Estimated by a model fitted to DFT

Compound; Symmetry; Case; Method; Remark; Result
bixbyite Sc2O3; -; C on O's site next to interstitial Cu; estimated HSE06; shallow levels aren't counted; E(+7/+5) − E_VBM 1.97 eV
anatase TiO2; I41/amd; complex of substitutional Mo on the Ti sublattice and interstitial Mn; ML-HSE06; shallow levels aren't counted; +1/0 ionization level above the VBM 3.38 eV
zinc-blende InP; F-43m; interstitial Co atom next to the Ga-on-P substitution; ML-HSE06; -; fixed-charge binding energy for Ga_P(+1) + Co_i(+1) → Ga_P–Co_i(+2) 0.35 eV
YOF; -; Fe on Y moving with a neighbouring V_Y, q = -4, rhombohedral; ML-HSE06; -; migration barrier 2.69 eV
Al2O3; R-3c; +2 state of interstitial Si, corundum; estimated r2SCAN; -; migration barrier 2.53 eV
HfZrO4; Pc; F_O-Li_i pair, an ordered alloy; ML-predicted HSE06; shallow levels aren't counted; transition level above valence band (0/-2) 5.18 eV
4H-SiC; -; Bi_Si-V_Si complex; surrogate HSE06; shallow levels aren't counted; transition level above valence band (-2/-3) 2.64 eV
bixbyite In2O3; Ia-3; Sb substituting for In immediately neighbouring Re substituting for In; estimated HSE06; -; binding energy when E_F lies at mid-gap -1.86 eV